Values estimated by a neural network for known or invented materials

crystal	space group	theory	estimated band-gap energy [eV]
Br21 I3 La7 Y1	No. 31	ML-HSE06 hybrid DFT	4.11
C<sub>11</sub>H<sub>13</sub>F<sub>3</sub>O<sub>7</sub>	No. 4	ML-HSE06 hybrid DFT	6.36
Sc3CrS6	R-3	ML-HSE06 hybrid DFT	1.98
F5 Pb2 Rb1	No. 139	ML-HSE06 hybrid DFT	4.76
Au2 Mg1 S2	No. 2	ML-HSE06 hybrid DFT	1.87
La2 O5 Sr2	No. 64	ML-HSE06 hybrid DFT	4.98
F1 H2 O2 Y1	No. 59	ML-HSE06 hybrid DFT	6.72
Gd1 Ge1 Se1	No. 129	ML-HSE06 hybrid DFT	0.00
NiPt8	I4/mmm	ML-HSE06 hybrid DFT	0.00
FrRb2Mn4Be2Cl15	P-1	ML-HSE06 hybrid DFT	5.44
Al5 Ga4 Sb9	No. 38	ML-HSE06 hybrid DFT	1.08
F36 Na11 Rb1 Rh6	No. 143	ML-HSE06 hybrid DFT	2.03
As2 Ga1 Ge1	No. 164	ML-GW (G0W0@HSE06)	0.82
F5 Mn6 O7	No. 1	ML-HSE06 hybrid DFT	2.14
Mo1 S8 Zr4	No. 12	ML-HSE06 hybrid DFT	0.00
Al1 H6 Ir1 O6	No. 4	ML-HSE06 hybrid DFT	4.50